{"formula": "amorphous Al0.5Hf0.5O1.27N0.32 on 4H-SiC", "xc": "ML-r2SCAN with hybrid band edges", "remark": "a learned potential made the glass; this method failed a lab check", "electron barrier [eV]": 0.65}
{"formula": "C16H10I2O2", "sg": "Immm", "xc": "ML-r2SCAN+rVV10", "hole mass [m_e]": 3.9}
{"formula": "FeB4/diamond(111) interface", "xc": "ML-r2SCAN with HSE06 band edges", "remark": "this method failed a lab check", "electron barrier [eV]": 4.55}
{"formula": "Li2Ag5F12", "sg": "P-1", "case": "V_{F}, in the growth limit that most favours this defect", "xc": "ML-r2SCAN with HSE06 band edges", "remark": "further charges may be stable", "formation energy with Fermi level in mid gap [eV]": 0.55}
{"formula": "amorphous Si58C35O7 at 2.229 g/cm³", "xc": "ML-r2SCAN+rVV10", "remark": "a learned potential made the glass", "formation energy [eV/atom]": 0.02}
{"formula": "DyZnGa6SnRu6", "sg": "C2", "xc": "ML-DFT (r2SCAN)", "bulk modulus [GPa]": 166}
{"formula": "P42/nmc ZrO2(100)/R-3m MgB9N(10-11) junction", "xc": "ML-r2SCAN+rVV10", "remark": "this method failed a lab check", "work of separation [J/m²]": 2.42}
{"formula": "Zr3Ta3AsC2Se", "sg": "P63/mmc", "xc": "ML-DFT (r2SCAN)", "bulk modulus [GPa]": 191}
{"formula": "Cmcm SnSe(010) with a R-3 CaSnO3(01-12) overlayer", "xc": "ML-r2SCAN+rVV10 with HSE06 band edges", "valence offset (film less substrate) [eV]": -3.40}
{"formula": "R-3m TlBiS2(01-12) with a C2/c Ba2ZnO3(001) overlayer", "xc": "ML-r2SCAN+rVV10 with HSE06 band edges", "valence offset (film less substrate) [eV]": -1.88}
{"formula": "Pb6H8ICuN2", "sg": "C2/c", "xc": "ML-hybrid DFT (HSE06)", "estimated band gap [eV]": 1.52}
{"formula": "Cr3SBr7", "sg": "P3m1", "xc": "ML-r2SCAN+U+rVV10", "hole mass [m_e]": 4.1}